Surrogate-model predictions

[ML-estimated HSE] 4H-SiC, Se replacing C next to Ta replacing Si: pair binding energy for Fermi level at the valence band maximum (positive means attraction) = -0.49 eV
[ML-predicted HSE] quartz (SiO2) (P3_221), Be replacing Si next to C replacing Si: pair binding energy for Be_Si× + C_Si× ⇌ (Be_Si-C_Si)× (positive means attraction) = 1.17 eV
[ML-estimated HSE] α-Al2O3, Sc replacing Al next to an Al vacancy: pair binding energy for neutral pair from neutral constituents (positive means attraction) = 0.57 eV
[ML-predicted HSE] A-La2O3, Ge replacing La next to Cu at an interstitial site (remark: shallow levels aren't counted): (2+/3+) triple donor level above the valence band = 1.87 eV
[ML-HSE] cubic Y2O3, Fe replacing Y next to the O self-interstitial: pair binding energy for Fermi level at the conduction band minimum (positive means attraction) = -0.69 eV
[ML-predicted HSE] CuAu-I ordered InGaAs2, C replacing As next to Cl at an interstitial site, an ordered alloy: pair binding energy for Fermi level at the conduction band minimum (positive means attraction) = 0.57 eV
[ML-predicted HSE] rutile TiO2 (P4_2/mnm), Zn replacing Ti next to F at an interstitial site: pair binding energy for Zn_Ti′ + F_i× ⇌ (Zn_Ti-F_i)′ (positive means attraction) = 0.65 eV
[ML-HSE] C (Fd-3m), Co at an interstitial site next to K at an interstitial site: pair binding energy for Co_i′ + K_i• ⇌ (Co_i-K_i)× (positive means attraction) = 1.99 eV
[ML-HSE] wurtzite GaN (P63mc), C on Ga's site next to F on N's site: pair binding energy for neutral pair from neutral constituents (positive means attraction) = 2.12 eV
[estimated HSE] h-BN (P63/mmc), Mn on B's site next to O on N's site: pair binding energy for Fermi level at the valence band maximum (positive means attraction) = -0.72 eV
[ML-estimated HSE] 2H-WS2 (P63/mmc), La on W's site next to P on S's site: pair binding energy for La_W× + P_S′ ⇌ (La_W-P_S)′ (positive means attraction) = 0.36 eV
[ML-estimated HSE] Ge, substitutional Sb dopant next to Ni at an interstitial site: pair binding energy for Sb_Ge• + Ni_i× ⇌ (Sb_Ge-Ni_i)• (positive means attraction) = -0.07 eV
[ML-estimated HSE] HfO2 (Pca21), Cu on Hf's site next to Sc on Hf's site: pair binding energy for Fermi level in the middle of the gap (positive means attraction) = -0.24 eV
[surrogate HSE] Si, F at an interstitial site next to Li at an interstitial site: pair binding energy for neutral pair from neutral constituents (positive means attraction) = 1.57 eV
[estimated HSE] beta-Ga2O3 (C2/m), K on Ga's site next to a vacancy of Ga: pair binding energy for K_Ga′ + V_Ga′ ⇌ (K_Ga-V_Ga)′′ (positive means attraction) = 1.89 eV
[ML-HSE] MgO (magnesium oxide), Cu replacing Mg next to Hf replacing Mg (remark: shallow levels aren't counted): (0/+) donor level below the conduction band = 0.87 eV